BaPO3 (P21/m), (10-1) surface, from the bulk band edges | ML-r2SCAN+U | ionization potential: 5.5 eV